Calculated results with some random noise added

## wurtzite GaN, Si substituting for Ga next to As substituting for N
approximate HSE06 results
binding energy for all-neutral constituents: 0.16 eV

## cubic BN, C on B's site next to O on N's site
approximate HSE06 results
binding energy (positive if they attract) (C_B(0) + O_N(+1) → C_B–O_N(+1)): 1.94 eV

## monoclinic ZrO2, N at a site normally held by O as a nearest neighbour of the Sc-on-Zr substitution
approximate HSE06 results
remark: the host may rearrange around N_O–Sc_Zr(+3)
binding energy of the complex formed via N_O(+4) + Sc_Zr(-1) → N_O–Sc_Zr(+3): 1.01 eV

## α-Al2O3 [R-3c], Ga_Al-Zr_Al complex
approximate HSE06 results
Fermi-level-dependent binding energy at the valence band's top: -0.18 eV

## 4H-SiC, C interstitial paired with an O_i interstitial
approximate HSE06 results
binding energy (positive if they attract) (C_i(+1) + O_i(0) → C_i–O_i(+1)): 2.88 eV

## SiGe, ordered as zinc blende (the real alloy is random), 1NN complex of a single F interstitial with one As atom in place of a host Si atom
approximate HSE06 results
remark: F_i can rearrange into a lower defect
binding energy for all-neutral constituents: 1.35 eV

## diamond cubic Si [Fd-3m], F at an interstitial site in the first coordination shell of the Ge_Si substitutional defect
approximate HSE06 results
neutral-state association energy: -0.47 eV

## HfO2 [Pca21], C on O's site next to La on Hf's site
approximate HSE06 results
pair binding energy at total charge -3: -0.87 eV

## molybdenite (MoS2) [P63/mmc], nearest-neighbour pair of the Mo vacancy and the H interstitial
approximate HSE06 results
binding energy of the complex formed via v_Mo(-1) + H_i(+1) → v_Mo–H_i(0): 1.56 eV

## quartz (SiO2) [P3221], C on O's site next to Hf on Si's site
approximate HSE06 results
energy lowering upon pairing, C_O(0) + Hf_Si(0) → C_O–Hf_Si(0): -0.52 eV

## β-Si3N4, C-on-Si substitution in the first coordination shell of Mg occupying one Si site
approximate HSE06 results
remark: the host may rearrange around C_Si–Mg_Si(+1)
Fermi-level-dependent binding energy at the valence band's top: 2.77 eV

## Si2N2O [Cmc21], complex of a B_Si substitution and a H atom at an interstitial site
approximate HSE06 results
fixed-charge binding energy (q = 0): 1.7 eV